Estimates from a network trained on simulations

We ran ML-r2SCAN+rVV10 with HSE06 band edges on rhombohedral CrI3(0001)/cubic InAs(110) and found that its VBO (film relative to the substrate) is -0.93 eV. When cubic MgSe2(110)/cubic GaAs(110) is calculated with ML-r2SCAN+rVV10 with HSE06 band edges, the VBO (film relative to the substrate) is -0.90 eV. When wurtz-stannite Cu2ZnSiS4(010)/hexagonal CdS(10-10), fit 2 is calculated with ML-r2SCAN+rVV10 with HSE06 band edges, the VBO (film relative to the substrate) is 0.68 eV. We ran ML-r2SCAN+rVV10 with HSE06 band edges on rhombohedral KLaO2(10-14)/orthorhombic YCuS2(100) and found that its VBO (film relative to the substrate) is -1.02 eV. We ran ML-r2SCAN+rVV10 with HSE06 band edges on anti-Ruddlesden–Popper Ca4Bi2O(001)/trigonal Ge2Sb2Te5(0001) and found that its VBO (film relative to the substrate) is 0.69 eV. We ran ML-r2SCAN+rVV10 with HSE06 band edges on F-43m CdTe(100) on R-3 SbI3(10-11) and found that its VBO (film relative to the substrate) is 0.96 eV. When orthorhombic Sr3P4(110)/hexagonal MoTe2(0001) is calculated with ML-r2SCAN+rVV10 with HSE06 band edges, the VBO (film relative to the substrate) is 0.44 eV. When cuprite Cu2O(110)/spinel ZnAl2S4(110), fit 2 is calculated with ML-r2SCAN+rVV10 with HSE06 band edges, the VBO (film relative to the substrate) is 1.70 eV.